## BaYMg2Ga18Ge17 (space group R3)
ML-r2SCAN meta-GGA results
sunlight absorbed by an opaque piece: 48.1 %

## K3Ag2F7 (space group Ccce)
ML-r2SCAN meta-GGA results
sunlight absorbed by an opaque piece: 51.3 %

## Ta14Ti3CrPt3Rh3 (space group P4mm)
ML-r2SCAN meta-GGA results
sunlight absorbed by an opaque piece: 36.6 %

## Sr3Bi27Pt2Rh (space group C2221)
ML-r2SCAN meta-GGA results
sunlight absorbed by an opaque piece: 31.2 %

## BaAg2AuZn (space group Imm2)
ML-r2SCAN meta-GGA results
sunlight absorbed by an opaque piece: 31.4 %

## Ru4MoCr5 (space group P4/mmm)
ML-r2SCAN meta-GGA results
sunlight absorbed by an opaque piece: 32.8 %

## RhIn2 (space group Fm-3m)
ML-r2SCAN meta-GGA results
sunlight absorbed by an opaque piece: 30.9 %

## ZrNb3V2Rh6W3 (space group P2_1/m)
ML-r2SCAN meta-GGA results
sunlight absorbed by an opaque piece: 36.2 %

## MgRh6Pt (space group P4/mmm)
ML-r2SCAN meta-GGA results
sunlight absorbed by an opaque piece: 20.6 %

## Sr2MgPt4Ga3 (space group P3)
ML-r2SCAN meta-GGA results
sunlight absorbed by an opaque piece: 35.8 %

## Ti2CoSi2AsPd (space group P3m1)
ML-r2SCAN meta-GGA results
sunlight absorbed by an opaque piece: 47.1 %

## SrCu2NbO4 (space group I-42m)
ML-r2SCAN meta-GGA results
sunlight absorbed by an opaque piece: 77.6 %

## Pd8Sb2S (space group C2/m)
ML-r2SCAN meta-GGA results
sunlight absorbed by an opaque piece: 42.8 %

## Pd6W (space group P-6)
ML-r2SCAN meta-GGA results
sunlight absorbed by an opaque piece: 33.3 %

## YZr2InC (space group P4/mmm)
ML-r2SCAN meta-GGA results
sunlight absorbed by an opaque piece: 52.2 %

## Ni8Sn3Pd3Rh2 (space group Pmm2)
ML-r2SCAN meta-GGA results
sunlight absorbed by an opaque piece: 35.3 %